Machine-learning estimates for possibly hypothetical materials (not simulated directly).

[ML-r2SCAN] Li5Ni9P7 in P42/mcm, (102) surface: adsorption energy of S by r2SCAN = -1.63 eV
[ML-RPBE] Ga₈NP₇(110) surface in F-43m, No. 216: adsorption energy of COOH by RPBE = -0.41 eV
[an ML model of the study of adsorption in HSE06+D4 (starting from r2SCAN's structures)] MoO₁₀V₂Zr(100) surface in P4/n, No. 85: adsorption energy of CO by HSE06+D4 = -0.55 eV
[ML-RPBE] GaNi₆Pt(100) surface in Pm-3, No. 200: adsorption energy of OOH by RPBE = 3.29 eV
[ML-RPBE] BiCuS(010) surface in Pnma, No. 62: adsorption energy of N by RPBE = 1.85 eV
[ML-RPBE] monteponite (CdO), (331) face: adsorption energy of H by RPBE = -0.51 eV
[an ML model of the study of adsorption in HSE06 (starting from r2SCAN's structures)] NpIr6Ga6 in Immm, (112) surface: adsorption energy of S by HSE06 = -1.91 eV
[ML-r2SCAN] CTiV₃(101) surface in Pnma, No. 62: adsorption energy of H by r2SCAN = -1.12 eV
[an ML model of the study of adsorption in HSE06+D4 (starting from r2SCAN+rVV10's structures)] IrPdSb in P21/m, (001) surface: adsorption energy of O by HSE06+D4 = 1.69 eV
[ML-BEEF-vdW, on RPBE's structures] Co₂Nb₄Sn₅(101) surface in Pbam, No. 55: adsorption energy of S by BEEF-vdW = -2.23 eV
[ML-r2SCAN] Ag₅As₃Ba₂Ta₇Ti₃(001) surface in C2/m, No. 12: adsorption energy of H2O by r2SCAN = -0.73 eV
[ML-RPBE] Ce3Al4Ge6 in P-3m1, (10-13) surface: adsorption energy of H by RPBE = -0.18 eV
[ML-r2SCAN] CuAgSn in I4/mmm, (001) surface: adsorption energy of H2O by r2SCAN = -0.20 eV
[ML-RPBE] TiMo3C4 in R-3m, (10-17) surface: adsorption energy of H by RPBE = -0.32 eV
[ML-r2SCAN] P₇Zn₃(111) surface in Im-3m, No. 229: adsorption energy of NH3 by r2SCAN = -0.92 eV
[an ML model of the study of adsorption in HSE06 (starting from r2SCAN+rVV10's structures)] Cu₂Ge₂S₅Zn(010) surface in Cm, No. 8: adsorption energy of CO by HSE06 = -0.55 eV